At the ML-HSE06 level, titanium at the beryllium position in Be4Te3Se (space group P-4m2, No. 115) (remark: further charges may be stable) shows a transition level above valence band (0/-1) of 2.41 eV. At the ML-HSE06 level, a lithium-on-gallium antisite in AlGaLi2Se4 (space group I-4, No. 82) (remark: further charges may be stable) shows a transition level above valence band (0/-1) of 0.88 eV. At the ML-r²SCAN with HSE06 band edges level, a sulfur-site vacancy in Zn2Mg2O2SeS (space group P3m1, No. 156) (remark: further charges may be stable) shows a transition level above valence band (0/-1) of 2.61 eV. At the ML-HSE06 level, chromium at the tungsten position in russellite bismuth tungstate (remark: further charges may be stable) shows a transition level above valence band (0/-1) of 1.44 eV. According to ML-r²SCAN with HSE06 band edges, iron at the gallium position in Ga2SrGe2O8 (space group P21/c, No. 14) (remark: further charges may be stable) has a transition level above valence band (0/-1) of 4.51 eV. According to ML-r²SCAN with HSE06 band edges, interstitial fluorine in NaTaF6 (sodium hexafluorotantalate) (space group R-3, No. 148) (remark: further charges may be stable) has a transition level above valence band (0/-1) of 3.27 eV. At the ML-HSE06 level, Bi on Se's site in Ag2CdGeSe4 (space group I-42m) (remark: further charges may be stable) shows a transition level above valence band (0/-1) of 0.80 eV. According to ML-DD-RSH-CAM, In on Si's site in In2Si4O11 (space group P-1) (remark: further charges may be stable) has a transition level above valence band (0/-1) of 3.12 eV.